Estimates for ideal, clean interfaces

surrogate r²SCAN+rVV10 predicts that Cu2ZnGeSe4(001)/SrSnO3(001) has an interface separation energy of 0.8 J m⁻².
surrogate r²SCAN+rVV10 predicts that Fm-3m Co(100) on P6/mmm AlB2(0001) has an interface separation energy of 4.8 J m⁻².
surrogate r²SCAN+rVV10 predicts that CoSi(111)/ZrW2(111) has an interface separation energy of 5 J m⁻².
surrogate r²SCAN+rVV10 predicts that MgO(100)/BaS3(001) has an interface separation energy of 0.3 J m⁻².
surrogate r²SCAN+rVV10 predicts that I4/mcm Hf2Si(001) on Fm-3m NaBr(100) (remark: this method failed a lab check: work of separation) has an interface separation energy of 0.6 J m⁻².
surrogate r²SCAN+rVV10 predicts that LiC(112)/NiF2(100) has an interface separation energy of 0.7 J m⁻².
surrogate r²SCAN+rVV10 gives TmTl(111)/Li(110) an interface separation energy of 1.6 J m⁻².
surrogate r²SCAN+rVV10 gives LaRh(001)/CaTiO3(010) (remark: this method failed a lab check: work of separation) an interface separation energy of 1.8 J m⁻².
surrogate r²SCAN+rVV10 gives Fd-3m PrMg2(110) on Pm-3m CsBr(100) (remark: this method failed a lab check: work of separation) an interface separation energy of 0.5 J m⁻².
surrogate r²SCAN+rVV10 predicts that KSmS2(0001)/InSe(0001) [P63/mmc] has an interface separation energy of 0.2 J m⁻².
surrogate r²SCAN+rVV10 gives Fm-3m Pd(100) on Pm-3m LuPd(110) an interface separation energy of 4.5 J m⁻².
surrogate r²SCAN+rVV10 predicts that the interface between Be(0001) and Bi2O3(−101) (remark: this method failed a lab check: a work of adhesion's change between two substrates) has a work of interfacial separation per unit area of 1.5 J m⁻².
surrogate r²SCAN+rVV10 predicts that V8N(100)/Ag(100) has an interface separation energy of 3.2 J m⁻².
surrogate r²SCAN+rVV10 predicts that Tl(0001)/Na2S(111) (remark: this method failed a lab check: work of separation) has an interface separation energy of 0.4 J m⁻².
surrogate r²SCAN+rVV10 predicts that Co2Si(100)/AlTi4N3(0001) has an interface separation energy of 5.4 J m⁻².
surrogate r²SCAN+rVV10 gives Ba3MgNb2O9(10-12)/Ge(110) an interface separation energy of 1.1 J m⁻².